Values estimated by a neural network for known or invented materials:

Crystal & Symmetry & Method & Summed IR intensity ΣI_IR [km/mol] \\
\hline
RbLiMn₂I₆ & P1 & ML-r²SCAN+U and PBEsol+U & 1079 \\